{"compound": "Y3LaIr4 intermetallic", "space_group": "P4/mmm", "method": "ML-r2SCAN meta-GGA", "interband ε2 (1 eV)": 44}
{"compound": "Ga3Ni4MoW4 intermetallic", "space_group": "Pmc21", "method": "ML-r2SCAN meta-GGA", "interband ε2 (1 eV)": 39}
{"compound": "La2MgIr4Sn3", "space_group": "P-4m2", "method": "ML-r2SCAN meta-GGA", "interband ε2 (1 eV)": 24}
{"compound": "gadolinium platinum gallium silicide (Gd2Pt3GaSi4)", "space_group": "Imma", "method": "ML-r2SCAN meta-GGA", "interband ε2 (1 eV)": 25}
{"compound": "yttrium rhodium silicide (YRh2Si2)", "space_group": "I4/mmm", "method": "ML-r2SCAN meta-GGA", "interband ε2 (1 eV)": 33}
{"compound": "calcium lanthanum palladium phosphide (CaLaPdP)", "space_group": "F-43m", "method": "ML-r2SCAN meta-GGA", "interband ε2 (1 eV)": 16}
{"compound": "Y5RhAl4 intermetallic", "space_group": "P4/mmm", "method": "ML-r2SCAN meta-GGA", "interband ε2 (1 eV)": 23}
{"compound": "Y3Au2Zn4", "space_group": "P-3c1", "method": "ML-r2SCAN meta-GGA", "interband ε2 (1 eV)": 37}
{"compound": "Ba2AgReSc6 intermetallic", "space_group": "Fm-3m", "method": "ML-r2SCAN meta-GGA", "interband ε2 (1 eV)": 25}
{"compound": "barium platinum silicide (Ba2Pt5Si4)", "space_group": "Fmmm", "method": "ML-r2SCAN meta-GGA", "interband ε2 (1 eV)": 25}
{"compound": "hafnium thorium aluminum arsenide (Hf3Th3AlAs2)", "space_group": "P-62m", "method": "ML-r2SCAN meta-GGA", "interband ε2 (1 eV)": 32}
{"compound": "La2IrPdP2", "space_group": "P-6m2", "method": "ML-r2SCAN meta-GGA", "interband ε2 (1 eV)": 28}
{"compound": "Y3Pt8Ni intermetallic", "space_group": "R3m", "method": "ML-r2SCAN meta-GGA", "interband ε2 (1 eV)": 40}
{"compound": "CaNi4Ga3 intermetallic", "space_group": "P4/mmm", "method": "ML-r2SCAN meta-GGA", "interband ε2 (1 eV)": 28}
{"compound": "ScFe2Rh3 intermetallic", "space_group": "P-3m1", "method": "ML-r2SCAN meta-GGA", "interband ε2 (1 eV)": 32}
{"compound": "Ir5Pd2Ru4Pt5 intermetallic", "space_group": "P63/m", "method": "ML-r2SCAN meta-GGA", "interband ε2 (1 eV)": 89}